Formula  Space group  Case  Theory  Specific surface energy [J m-2]
AlB3  R-3m  (10-14)-oriented surface  ML-r²SCAN  1.80
Sr3ScRuAsO4  P4/nmm  (101)-oriented surface  ML-GGA-PBEsol  1.06
K2PbCaIBrF4  P-1  (1-12)-oriented surface  ML-r2SCAN+rVV10  0.32
La6Ge5Pb2S  P-4m2  (001)-oriented surface  ML-r²SCAN  0.44
Ga2SiS5  C2/m  (113)-oriented surface  ML-r2SCAN+rVV10  0.33
NaLi5Br6  C2/m  (110) surface  ML-r²SCAN  0.22
sodium selenate (Na2SeO4)  Cmcm  (010)-oriented surface  ML-r²SCAN  0.37
TlGeTe2  P21/c  (010)-oriented surface  ML-r2SCAN+rVV10  0.24
Sr2LaZn2  P4/mbm  (301)-oriented surface  ML-r²SCAN  0.65
Zn3CoIrCuInSb2  Pm  (11-2)-oriented surface  ML-r²SCAN  0.95
Cd8Se6SO  P-43m  (331)-oriented surface  ML-r2SCAN+rVV10  0.57
ThTe4  P4/nbm  (110)-oriented surface  ML-r²SCAN  0.14
Mo4Be4NbGe3  P-6m2  (21-31)-oriented surface  ML-GGA-PBEsol  2.36
Mo8Ru  I4/mmm  (112)-oriented surface  ML-r²SCAN  3.11
DySnTc2  Fm-3m  (211)-oriented surface  ML-r2SCAN+rVV10  1.53
Fe2Rh3Pd  P4/mmm  (111)-oriented surface  ML-r²SCAN  2.22
Sr3ZnGa2  Cmmm  (021) surface  ML-r²SCAN  0.64
Zn2RuCl6  C2/m  (100)-oriented surface  ML-r2SCAN+rVV10  0.17
InSiTe3  R-3  (10-17)-oriented surface  ML-r2SCAN+rVV10  0.28
MgCd2N  P4/nmm  (111)-oriented surface  ML-r²SCAN  0.68
Rb2GdScO4  P2/c  (11-1)-oriented surface  ML-r2SCAN+rVV10  0.69
La8Mg10In9Ag6Pd12  P3m1  (11-21)-oriented surface  ML-RPBE  0.77
ZnGa2Te2S2  P1  (010)-oriented surface  ML-r2SCAN+rVV10  0.56
Ba3Pd4As4  Immm  (011)-oriented surface  ML-r2SCAN+rVV10  0.86